Machine-learning estimates, not calculations

crystal  functional  remark  result
I41/amd Mo2N(101) on I41/amd Sn(100)  ML-estimated r2SCAN+rVV10  -  work of separation per unit area 3.3 J m-2
film of Cd (0001) on MgGeP2 (110)  ML-estimated r2SCAN+rVV10  this method failed a lab check: work of separation  work of separation per unit area 0.8 J m-2
P21/c NdS2(100) on Pna21 BiInO3(100)  ML-estimated r2SCAN+rVV10  -  work of separation per unit area 1.2 J m-2
Pm-3m TaIr3(110) on Cmcm TaB(010)  ML-estimated r2SCAN+rVV10  -  work of separation per unit area 5.7 J m-2
film of AlGaAs2 (112) [zincblende (110)] on LaOF (100)  ML-estimated r2SCAN+rVV10  -  work of separation per unit area 1.6 J m-2
film of IrSi (010) on Ta2Si (101)  ML-estimated r2SCAN+rVV10  -  work of separation per unit area 4.2 J m-2
film of NbGa3 (101) on LaPt2 (100)  ML-estimated r2SCAN+rVV10  -  work of separation per unit area 2.8 J m-2
film of Au (100) on Cu3Au (100)  ML-estimated r2SCAN+rVV10  -  work of separation per unit area 3.3 J m-2
Fm-3m Pd(111) on Fm-3m ThO2(111)  ML-estimated r2SCAN+rVV10  this method failed a lab check: work of separation  work of separation per unit area 1.3 J m-2
film of Ir (100) on RhSi (111)  ML-estimated r2SCAN+rVV10  -  work of separation per unit area 4.7 J m-2
film of AgYTe2 (001) on ScNbO4 (010)  ML-estimated r2SCAN+rVV10  -  work of separation per unit area 0.6 J m-2
Pm-3m MgPd(110) on Pm-3m SrTiO3(110)  ML-estimated r2SCAN+rVV10  this method failed a lab check: work of separation  work of separation per unit area 1.3 J m-2
P-3m1 NiTe2(0001) on P6/mmm CoSn(10-10)  ML-estimated r2SCAN+rVV10  -  work of separation per unit area 1.5 J m-2
Fd-3m LaPt2(111) on Pm-3m ScPt(111)  ML-estimated r2SCAN+rVV10  -  work of separation per unit area 2.6 J m-2
film of CdP2 (110) on ScTaO4 (110)  ML-estimated r2SCAN+rVV10  -  work of separation per unit area 0.7 J m-2
film of Zr3AlN (010) on Au (110)  ML-estimated r2SCAN+rVV10  -  work of separation per unit area 4.1 J m-2
film of BaMg2As2 (0001) on CaCd2As2 (0001)  ML-estimated r2SCAN+rVV10  -  work of separation per unit area 1.5 J m-2
Pnma TiB(001) on C2/m MnPS3(001)  ML-estimated r2SCAN+rVV10  this method failed a lab check: work of separation  work of separation per unit area 2.2 J m-2
film of Hf3Si2 (110) on TiO2 (101) (I4_1/amd)  ML-estimated r2SCAN+rVV10  this method failed a lab check: work of separation  work of separation per unit area 3.4 J m-2
film of ThP (100) on NaCl (100)  ML-estimated r2SCAN+rVV10  this method failed a lab check: work of separation  work of separation per unit area 0.3 J m-2
film of PtSn (10-10) on AlF3 (10-14)  ML-estimated r2SCAN+rVV10  this method failed a lab check: work of separation  work of separation per unit area 0.4 J m-2
Im-3m W(100) on F-43m BeS(100)  ML-estimated r2SCAN+rVV10  this method failed a lab check: work of separation  work of separation per unit area 2.8 J m-2
film of monoclinic MoO2 (10-1) on Th (111)  ML-estimated r2SCAN+rVV10  -  work of separation per unit area 3.5 J m-2
La (001) on top of Mo-terminated MoB2 (0001)  ML-estimated r2SCAN+rVV10  this method has passed no lab check, and failed one on pairs that react  interface separation energy 2.8 J m-2
Pm-3m YMg(100) on Fd-3m ZrMo2(111)  ML-estimated r2SCAN+rVV10  -  work of separation per unit area 3.2 J m-2
film of Cu2SnTe3 (010) on LaOBr (001)  ML-estimated r2SCAN+rVV10  this method failed a lab check: work of separation  work of separation per unit area 0.2 J m-2
film of Ta5B6 (010) on ScPd3 (100)  ML-estimated r2SCAN+rVV10  -  work of separation per unit area 4.2 J m-2
I41/amd Sn(101) on P42/mnm MnF2(100)  ML-estimated r2SCAN+rVV10  this method failed a lab check: work of separation  work of separation per unit area 0.4 J m-2
film of BaHCl (001) on TiS3 (001)  ML-estimated r2SCAN+rVV10  -  work of separation per unit area 0.3 J m-2
film of Ti5Si4 (100) on Pt2Ge3 (100)  ML-estimated r2SCAN+rVV10  -  work of separation per unit area 3.5 J m-2
film of Y2C (10-14) on Hf3AlN (001)  ML-estimated r2SCAN+rVV10  -  work of separation per unit area 2 J m-2
Fd-3m LuIr2(100) on I4/mmm Sr2TiO4(001)  ML-estimated r2SCAN+rVV10  this method failed a lab check: work of separation  work of separation per unit area 1.7 J m-2